ML-r2SCAN+rVV10 with HSE06 band edges predicts that cubic BP (110)/perovskite LaRhO3 (100), coincidence cell 2 has a ΔEv (film relative to the substrate) of 0.80 eV.

ML-r2SCAN+rVV10 with HSE06 band edges gives trigonal MgCl2 (0001)/tetragonal HgCdTe2 (100) [zincblende (110)], coincidence cell 4 a ΔEv (film relative to the substrate) of -3.79 eV.